Estimates for ideal, clean interfaces

| formula | theory | remark | interfacial work of separation [J/m2] |
|---|---|---|---|
| Zr3GeO8(001) covered by distrontium silicide (100) | estimated r2SCAN+rVV10 | - | 1 |
| Pm-3m YPd3(100) on Cmc21 SrBi2Ta2O9(100) | estimated r2SCAN+rVV10 | this method failed a lab check: work of separation | 2.7 |